Machine-learning estimates, not calculations

{"compound": "ZrIr3(111)/HoRh(111) interface", "method": "ML-predicted r2SCAN+rVV10", "work of separation [J/m²]": 3.79}
{"compound": "B13C2(0001)/tetragonal BaTiO3(100) interface", "method": "ML-predicted r2SCAN+rVV10", "remark": "this method failed a lab check: work of separation", "work of separation [J/m²]": 2.81}
{"compound": "PtAs2(100)/VFeSb(100) interface", "method": "ML-predicted r2SCAN+rVV10", "work of separation [J/m²]": 2.89}
{"compound": "AuSn(10-10)/AlO2H(100) interface", "method": "ML-predicted r2SCAN+rVV10", "remark": "this method failed a lab check: work of separation", "work of separation [J/m²]": 0.38}
{"compound": "NiSb2(110)/WC(10-11) interface", "method": "ML-predicted r2SCAN+rVV10", "work of separation [J/m²]": 3.06}
{"compound": "Pd7Se2(001)/Ga2AsP(100) [zincblende (110)] interface", "method": "ML-predicted r2SCAN+rVV10", "remark": "this method failed a lab check: work of separation", "work of separation [J/m²]": 1.73}
{"compound": "Cu(111) on C-ended Ti3AlC(111) (antiperovskite structure)", "method": "ML-predicted r2SCAN+rVV10", "remark": "this method has passed no lab check, and failed one on pairs that react", "work of separation [J/m²]": 3.35}
{"compound": "Ir(001) on Si-ended Mo5Si3(110) (W5Si3 structure)", "method": "ML-predicted r2SCAN+rVV10", "remark": "this method has passed no lab check, and failed one on pairs that react", "work of separation [J/m²]": 4.83}
{"compound": "AuSn4(110)/ZrC(100) interface", "method": "ML-predicted r2SCAN+rVV10", "work of separation [J/m²]": 1.71}
{"compound": "MnAs(10-11)/Nb3Sn(111) interface", "method": "ML-predicted r2SCAN+rVV10", "work of separation [J/m²]": 2.94}
{"compound": "BiCuS2(100)/RbYS2(0001) interface", "method": "ML-predicted r2SCAN+rVV10", "work of separation [J/m²]": 0.41}
{"compound": "Sb2Se3(101)/RbNdSe2(10-11) interface", "method": "ML-predicted r2SCAN+rVV10", "work of separation [J/m²]": 0.45}
{"compound": "I-4 Ni3P(100) on P42/ncm AuI(001)", "method": "ML-predicted r2SCAN+rVV10", "remark": "this method failed a lab check: work of separation", "work of separation [J/m²]": 1}
{"compound": "YB2(10-11)/BaBiO3(111) interface", "method": "ML-predicted r2SCAN+rVV10", "remark": "this method failed a lab check: work of separation", "work of separation [J/m²]": 3.67}
{"compound": "ScNbO4(010)/Ba2OTe(001) interface", "method": "ML-predicted r2SCAN+rVV10", "work of separation [J/m²]": 0.93}
{"compound": "Pm-3m HoTl(100) on P63/mmc Os(0001)", "method": "ML-predicted r2SCAN+rVV10", "work of separation [J/m²]": 3.84}
{"compound": "SrPd2(110)/AlInP2(100) [zincblende (110)] interface", "method": "ML-predicted r2SCAN+rVV10", "remark": "this method failed a lab check: work of separation", "work of separation [J/m²]": 1.94}
{"compound": "Pt2Te3(0001)/HoHg(110) interface", "method": "ML-predicted r2SCAN+rVV10", "work of separation [J/m²]": 1.47}
{"compound": "Pm-3m FeRh(111) on P21/c Co2Al9(101)", "method": "ML-predicted r2SCAN+rVV10", "work of separation [J/m²]": 3.8}
{"compound": "RuAl(110) on Zr-ended CaZrO3(010) (orthorhombic perovskite structure)", "method": "ML-predicted r2SCAN+rVV10", "remark": "this method failed a lab check: a work of adhesion's change between two substrates", "work of separation [J/m²]": 1.65}
{"compound": "Cs2TeBr6(111)/Bi2Te3(0001) interface", "method": "ML-predicted r2SCAN+rVV10", "work of separation [J/m²]": 0.21}
{"compound": "Ru(0001) on berlinite-type GaPO4(01−12)", "method": "ML-predicted r2SCAN+rVV10", "remark": "this method failed a lab check: a work of adhesion's change between two substrates", "work of separation [J/m²]": 1.3}
{"compound": "CoSi2(111)/ZnCl2(010) interface", "method": "ML-predicted r2SCAN+rVV10", "remark": "this method failed a lab check: work of separation", "work of separation [J/m²]": 0.64}
{"compound": "Pb(001) on HfO2(−111) (baddeleyite type)", "method": "ML-predicted r2SCAN+rVV10", "remark": "this method failed a lab check: a work of adhesion's change between two substrates", "work of separation [J/m²]": 0.49}